# Neural-network predictions for materials that may not exist

Sr$_{6}$LaSc(BO$_{3}$)$_{6}$ (space group R$\bar{3}$, no. 148)
functional: ML-r²SCAN
reflectance R (hν < E$_{g}$): 0.076

Na3CuAg2N5O15 (space group Cm)
functional: ML-HSE06
reflectance R (hν < E$_{g}$): 0.0581

La3MnAlSe7 (space group P-6)
functional: ML-r2SCAN and HSE06
reflectance R (hν < E$_{g}$): 0.210

Cs$_{2}$H$_{2}$Po (space group C2/c, no. 15)
functional: ML-HSE06
reflectance R (hν < E$_{g}$): 0.101

Na2LiTeHSe4 (space group Cm)
functional: ML-r2SCAN and r2SCAN+rVV10
reflectance R (hν < E$_{g}$): 0.179

C6H4CuNO2 (space group Fdd2)
functional: ML-r²SCAN
reflectance R (hν < E$_{g}$): 0.097

Li$_{6}$AsSe$_{5}$I (space group Cc, no. 9)
functional: ML-HSE06
reflectance R (hν < E$_{g}$): 0.125

SrAl$_{2}$Ge$_{6}$B$_{8}$O$_{22}$ (space group P2, no. 3)
functional: ML-r²SCAN
reflectance R (hν < E$_{g}$): 0.077